Q: What does ML-DFT-HSE06 give for the (110) surface of NaSnO(AsO4) [C2/c] (from the bulk band edges)?
A: The ionization energy is 9.19 eV.

Task: estimate the ML-DFT-HSE06 result for the C6H8ClMoN2(100) surface [C2/c] (from the bulk band edges).
Answer: ionization energy 5.12 eV

Task: estimate the ML-r2SCAN+rVV10 result for the AgHg2AlSe4(001) surface [I-42m] (from the bulk band edges).
Answer: ionization energy 5.48 eV

Q: What does ML-r2SCAN+U give for the NaTiVF6(110) surface [C2/c] (from the bulk band edges)?
A: The ionization energy is 4.45 eV.

Q: What does ML-DFT-HSE06 give for the NaScVCl6(2-1-12) surface [P-31c] (from the bulk band edges)?
A: The ionization energy is 6.52 eV.

Task: estimate the ML-DFT-HSE06 result for the Ho2Hf4O11(001) surface [C2/c] (from the bulk band edges) (remark: 4f levels left out).
Answer: ionization energy 7.72 eV

Task: estimate the ML-DFT-r2SCAN result for the SrFeN2(2-21) surface [P-1] (from the bulk band edges).
Answer: ionization energy 3.17 eV

Task: estimate the ML-DFT-r2SCAN result for the (20-1) surface of Rb5UO6 [C2/m] (from the bulk band edges).
Answer: ionization energy 2.99 eV

Q: What does ML-r2SCAN+rVV10 give for the (110) surface of La3InTe5 [Cmcm] (from the bulk band edges)?
A: The ionization energy is 4.64 eV.

Q: What does ML-r2SCAN+rVV10 give for the (001) surface of UO2(OLi)2 [Cmce] (from the bulk band edges)?
A: The ionization energy is 6.33 eV.

Task: estimate the ML-DFT-r2SCAN result for the BaAgScSe3(130) surface [Cmcm] (from the bulk band edges).
Answer: ionization energy 4.24 eV

Q: What does ML-r2SCAN+U give for the LiTl2V3F12(10-17) surface [R-3m] (from the bulk band edges)?
A: The ionization energy is 5.58 eV.

Q: What does ML-DFT-HSE06 give for the (010) surface of Zn3Fe2SiS8 [P-1] (from the bulk band edges)?
A: The ionization energy is 6.90 eV.

Task: estimate the ML-DFT-HSE06 result for the half-Heusler ZrRhSb(110) surface (from the bulk band edges).
Answer: ionization energy 4.41 eV

Q: What does ML-DFT-r2SCAN give for the (111) surface of Cd5ZnO6 [C2/m] (from the bulk band edges)?
A: The ionization energy is 5.25 eV.

Task: estimate the ML-DFT-HSE06 result for the (010) surface of ScSb3S6 [Pbam] (from the bulk band edges).
Answer: ionization energy 5.98 eV